Neural-network predictions for materials that may not exist

| formula | space group | case | functional | defect formation enthalpy ΔH$_f$ [eV] |
|---|---|---|---|---|
| tetragonal ZnCuMg$_2$ | #123 | V$_{\mathrm{Cu}}^{×}$, in the copper-rich limit | ML-r²SCAN | 0.32 |
| monoclinic V$_2$Hf$_2$YBa$_3$Te$_{12}$ | #12 | v$_{\mathrm{V}}^{×}$, in the vanadium-rich limit | ML-r2SCAN+rVV10 | 2.37 |
| hexagonal SnTh$_2$C | #194 | V$_{\mathrm{C}}^{×}$, in the carbon-rich limit | ML-r²SCAN | 1.90 |
| orthorhombic SnSe | #36 | V$_{\mathrm{Se}}^{×}$, in the selenium-rich limit | ML-r²SCAN | 2.21 |
| tetragonal CuRh$_5$Y$_2$B$_2$ | #127 | V$_{\mathrm{B}}^{×}$, in the boron-rich limit | ML-r²SCAN | 1.77 |
| tetragonal GaMnSc$_2$C | #123 | V$_{\mathrm{Mn}}^{×}$, in the manganese-rich limit | ML-r²SCAN | 2.22 |
| B2 MgEr | - | V$_{\mathrm{Mg}}^{×}$, in the magnesium-rich limit | ML-r²SCAN | 1.58 |
| orthorhombic Os$_3$Nd$_2$CaSi$_9$ | #42 | V$_{\mathrm{Nd}}^{×}$, in the neodymium-rich limit | ML-r²SCAN | 5.32 |
| NaBePO4 | I-4 | neutral O vacancy, O-rich regime | ML-r2SCAN+rVV10 | 5.19 |
| trigonal Th$_7$Mg$_2$O$_{12}$ | #164 | V$_{\mathrm{O}}^{×}$, in the oxygen-rich limit | ML-r²SCAN | 6.41 |
| YZr5Ni4 | C2/m | neutral Ni vacancy, Ni-rich | ML-r²SCAN | 1.57 |
| monoclinic ordered Zr$_{0.5}$Ti$_{2.5}$N$_2$ | #12 | V$_{\mathrm{N}}^{×}$, in the nitrogen-rich limit | ML-r²SCAN | 3.96 |
| Sm2Al2Cu3Ru | Pmma | neutral Cu vacancy, Cu-rich | ML-r²SCAN | 1.02 |
| CoOs2Ir | I4/mmm | neutral Os vacancy, Os-rich | ML-r²SCAN | 1.87 |
| Y3Rh2Ga9 | Immm | neutral Y vacancy, Y-rich | ML-r²SCAN | 3.38 |
| tetragonal InZn$_2$AgTe$_4$ | #82 | V$_{\mathrm{Zn}}^{×}$, in the zinc-rich limit | ML-r2SCAN+rVV10 | 2.00 |
| BeGe2P2 | F222 | neutral Be vacancy, Be-rich | ML-r2SCAN+rVV10 | 2.74 |
| tetragonal ZrScGe | #129 | V$_{\mathrm{Ge}}^{×}$, in the germanium-rich limit | ML-r²SCAN | 3.75 |
| rhombohedral SiSnO$_3$ | #161 | V$_{\mathrm{Sn}}^{×}$, in the tin-rich limit | ML-r²SCAN | 3.41 |
| rhombohedral Hf$_5$V$_3$N$_8$ | #166 | v$_{\mathrm{N}}^{×}$, in the nitrogen-rich limit | ML-r²SCAN | 2.64 |
| hexagonal GaIr | #194 | V$_{\mathrm{Ga}}^{×}$, in the gallium-rich limit | ML-r²SCAN | 2.36 |
| rhombohedral O$_2$SbTe | #166 | V$_{\mathrm{Te}}^{×}$, in the tellurium-rich limit | ML-r2SCAN+rVV10 | -0.08 |
| cubic Co$_2$AgSe$_4$ | #227 | V$_{\mathrm{Se}}^{×}$, in the selenium-rich limit | ML-r²SCAN | 1.85 |
| tetragonal ordered CaCd$_{0.5}$Zn$_{0.5}$S$_2$ | #121 | V$_{\mathrm{S}}^{×}$, in the sulfur-rich limit | ML-r²SCAN | 3.39 |
| monoclinic CaBa$_2$TeO$_6$ | #4 | V$_{\mathrm{O}}^{×}$, in the oxygen-rich limit | ML-r²SCAN | 3.73 |
| monoclinic Mg$_2$ZnTe$_3$ | #9 | V$_{\mathrm{Te}}^{×}$, in the tellurium-rich limit | ML-r2SCAN+rVV10 | 3.64 |
| triclinic Hf$_{15}$CrO$_{32}$ | #1 | V$_{\mathrm{Cr}}^{×}$, in the chromium-rich limit | ML-r²SCAN | 9.98 |
| Ra3Er2O5Cl2 | I4/mmm | neutral Cl vacancy, Cl-rich | ML-r²SCAN | 5.40 |
| orthorhombic CuAg$_2$PS$_4$ | #31 | V$_{\mathrm{S}}^{×}$, in the sulfur-rich limit | ML-r2SCAN+rVV10 | 1.48 |
| orthorhombic MgRaTeSe$_4$ | #40 | V$_{\mathrm{Se}}^{×}$, in the selenium-rich limit | ML-r2SCAN+rVV10 | 0.94 |
| orthorhombic Al$_4$BaS$_7$ | #31 | V$_{\mathrm{S}}^{×}$, in the sulfur-rich limit | ML-r2SCAN+rVV10 | 3.23 |
| Sc5Sn3S | P63/mcm | neutral Sn vacancy, Sn-rich | ML-r²SCAN | 3.25 |